Surrogate-model predictions

Formula & Method & Remark & W_sep [J/m²] \\
\hline
Pm-3m AuZn(100) on F-43m BAs(100) & ML-r²SCAN+rVV10 & this method failed a lab check: work of separation & 2.04 \\
Pnma LaRhO3(001) on Pm-3m RbCaF3(110) & ML-r²SCAN+rVV10 & - & 1.02 \\
Immm Na2PtO2(010) on R-3m RbLaS2(10-14) & ML-r²SCAN+rVV10 & - & 0.73 \\
I-42d MgGeP2(100) on Cm ScAl3N4(010) [wurtzite (11-20)] & ML-r²SCAN+rVV10 & - & 1.56 \\
Pbcn V2C(110) on Fd-3m C(100) & ML-r²SCAN+rVV10 & this method failed a lab check: work of separation & 5.13 \\
LiO(10-12)/CuCrO2(11-20) junction & ML-r²SCAN+rVV10 & - & 1.98 \\
rhombohedral LaAlO3(0001)/RuAs2(010) junction & ML-r²SCAN+rVV10 & - & 1 \\
TiTe2(0001)/Zr3AlN(021) junction & ML-r²SCAN+rVV10 & - & 1.64 \\